However they are worded, all statements below give machine-learned estimates of the named method's results, not calculations or measurements. Some random noise has been added.

The table lists the ML-estimated HSE06 neutral-pair binding energy (positive when the pair is more stable than its separate neutral parts) for Co on a host lattice site and the Ni_i defect in adjacent positions in the germanium lattice as about 1.4 eV.
The ML-estimated HSE06 data give the binding energy of the added interstitial for germanium containing the Ni_i defect attached to a single Zn3V defect (remark: all defects neutral) as about 1.5 eV.
The table lists the ML-estimated HSE06 neutral complex binding energy for an interstitial Hf atom paired with the O interstitial at nearest-neighbour distance in SiGe, ordered as zinc blende (the real alloy is random) as 1.2 eV.
Within the ML-estimated HSE06 approximation, the pair binding strength (energy by which the neutral pair lies below its separate neutral constituents) for one Co atom in place of a host Ge atom and one F atom in place of a host Ge atom on neighbouring sites in SiGe takes the value about 1.4 eV.
In ML-estimated HSE06, the trap binding energy (last interstitial only, all species neutral, positive if trapped) associated with a single N4V defect in Si (Fd-3m) after capturing interstitial Al is about 1.3 eV.
Next is Cl on the Si sublattice paired with the Sn_Si substitutional defect at nearest-neighbour distance in Si (Fd-3m), where ML-estimated HSE06 puts the binding energy (cost of moving the two defects far apart, all species neutral) at 0.8 eV.
Next is a cluster of one Al and two Se substituted next to a vacancy in Ge, where ML-estimated HSE06 puts the full dissociation energy (cost of separating the cluster into a vacancy and individual dopants, all neutral) at about 4.73 eV.
Density functional theory with ML-estimated HSE06 puts the binding energy for Au at a site normally held by Si paired with the Pt-on-Ge substitution at nearest-neighbour distance in SiGe, ordered as zinc blende (the real alloy is random) (remark: all defects neutral) at 0.62 eV.
The entry for the Ni-on-Si substitution as a nearest neighbour of Ta at an interstitial site in Si (Fd-3m) (remark: all defects neutral) records the ML-estimated HSE06 pairwise binding energy as 2.58 eV.
For an interstitial Pt atom bound to the dopant-decorated vacancy Sb2V in germanium (remark: all defects neutral), we find the ML-estimated HSE06 stepwise interstitial binding energy to be 2.8 eV.
Method: ML-estimated HSE06; property: binding energy (energy released when two neutral defects form a neutral pair); structure: an extra Ag atom between lattice sites as a nearest neighbour of substitutional Nb on the Ge site in SiGe, ordered as zinc blende (the real alloy is random); value: 2.5 eV.
Checked the ML-estimated HSE06 defect-pair binding energy (all species neutral, positive for attraction) for a pair of adjacent defects in germanium comprising interstitial O and interstitial Au and got 0.49 eV.
The ML-estimated HSE06 value of the neutral binding energy (referenced to the two isolated neutral defects, positive if pairing is favoured) for the Sc_Si substitutional defect paired with an extra Au atom between lattice sites at nearest-neighbour distance in SiGe, ordered as zinc blende (the real alloy is random) is 2.2 eV.
For Au on the Si sublattice in the first coordination shell of the Al_i defect in SiGe, ordered as zinc blende (the real alloy is random), we find the ML-estimated HSE06 pair binding strength (energy by which the neutral pair lies below its separate neutral constituents) to be 2.3 eV.
Based on ML-estimated HSE06, the pair stabilization energy (energy saved by combining two neutral defects into a neutral complex) for a pair of adjacent defects in Ge comprising Ti at a site normally held by Ge and one F atom in an interstitial position is estimated at about 1.9 eV.
Note that the ML-estimated HSE06 association energy (energy released on pairing, with all species neutral) for a complex of an interstitial Ni atom and one S atom in place of a host Ge atom at nearest-neighbour separation in germanium is 1.3 eV.
Evaluating the neutral-pair binding energy (positive when the pair is more stable than its separate neutral parts) for interstitial H paired with a single Ag atom replacing Si at nearest-neighbour distance in SiGe (F-43m) with ML-estimated HSE06 gives about 1.7 eV.
Method: ML-estimated HSE06; property: pair binding energy (energy of the isolated neutral defects minus that of the neutral pair); structure: the Co_Si substitutional defect as a nearest neighbour of F occupying one Si site in silicon; value: about 2.1 eV.
